Sn2SiSe4 (P21/m), Sn migration by the vacancy mechanism, charge: 1, path: the easiest by ML-r2SCAN+rVV10 on a learned potential's paths → diffusion barrier 0.81 eV
HfP4 (C2/c), P migration by the vacancy mechanism, path: the easiest by ML-r2SCAN on a learned potential's paths → diffusion barrier 0.69 eV
YN (Fm-3m), N migration by the vacancy mechanism, charge: -3, path: the easiest by ML-r2SCAN on a learned potential's paths → diffusion barrier 2.63 eV
YTaO4 (C2/c), Y migration by the vacancy mechanism, charge: 3, path: the easiest by ML-r2SCAN on a learned potential's paths → diffusion barrier 3.03 eV
tetragonal ordered Sn0.75Si0.25 (P-4m2), tin vacancy migration, path: the easiest by ML-r2SCAN on a learned potential's paths → diffusion barrier 0.36 eV
orthorhombic AsHfI3 (Pnma), iodine hopping between interstitial positions, ion charge: -2, path: the easiest by ML-r2SCAN+U on a learned potential's paths → diffusion barrier 0.32 eV
cubic Ti13Ta3N16 (Pm-3m), nitrogen vacancy migration, path: the easiest by ML-r2SCAN on a learned potential's paths → diffusion barrier 2.65 eV
B3 BeTe, tellurium vacancy migration, ion charge: -2, path: the easiest by ML-HSE06 on a learned potential's paths → diffusion barrier 2.37 eV
Ir3NiSi8 (Pm-3m), Si migration by the interstitial mechanism, path: the easiest by ML-r2SCAN on a learned potential's paths → diffusion barrier 1.31 eV
cubic GdHg2Sn (Fm-3m), tin hopping between interstitial positions, path: the easiest by ML-r2SCAN on a learned potential's paths → diffusion barrier 0.14 eV
monoclinic Mg21V2O24 (P2/m), vanadium hopping between interstitial positions, ion charge: 3, path: the easiest by ML-r2SCAN on a learned potential's paths → diffusion barrier 1.70 eV
FeTiRuO6 (P-31c), O migration by the vacancy mechanism, charge: -2, path: the easiest by ML-r2SCAN on a learned potential's paths → diffusion barrier 1.12 eV
rhombohedral Ti7CdC6H2 (R3m), carbon vacancy migration, path: the easiest by ML-r2SCAN on a learned potential's paths → diffusion barrier 2.78 eV
monoclinic Li2Fe2O3 (C2), iron vacancy migration, ion charge: 2, path: the easiest by ML-HSE06 on a learned potential's paths → diffusion barrier 0.87 eV
Ca4LaZnGa2Au2 (P-6m2), Ca migration by the vacancy mechanism, path: the easiest by ML-r2SCAN on a learned potential's paths → diffusion barrier 0.54 eV
Cd4TeSe3 (P-43m), Se migration by the interstitial mechanism, path: the easiest by ML-HSE06 on a learned potential's paths → diffusion barrier 0.47 eV
orthorhombic ordered Ga0.5Al0.5N (Pna2_1), aluminum vacancy migration, ion charge: 3, path: the easiest by ML-r2SCAN on a learned potential's paths → diffusion barrier 2.35 eV
rhombohedral Na8TaNb7O24 (R3), sodium hopping between interstitial positions, ion charge: 1, path: the easiest by ML-HSE06 on a learned potential's paths → diffusion barrier 0.66 eV
monoclinic Ac2CrCoSe4O2 (C2/m), actinium vacancy migration, path: the easiest by ML-r2SCAN on a learned potential's paths → diffusion barrier 2.70 eV
hexagonal Sr16Ga17Mo2N37 (P-62m), strontium hopping between interstitial positions, path: the easiest by ML-r2SCAN on a learned potential's paths → diffusion barrier 1.06 eV
orthorhombic Na5MnO4 (Pmn2_1), oxygen vacancy migration, ion charge: 1, path: the easiest by ML-HSE06 on a learned potential's paths → diffusion barrier 0.88 eV
GaWO3(OH)3 (P63), Ga migration by the interstitial mechanism, charge: 2, path: the easiest by ML-r2SCAN on a learned potential's paths → diffusion barrier 0.92 eV
Zn4TeSe3 (P-43m), Se migration by the interstitial mechanism, path: the easiest by ML-r2SCAN+rVV10 on a learned potential's paths → diffusion barrier 0.50 eV
tetragonal Ca5Bi3O (I4/mcm), oxygen hopping between interstitial positions, ion charge: -2, path: the easiest by ML-HSE06 on a learned potential's paths → diffusion barrier 0.57 eV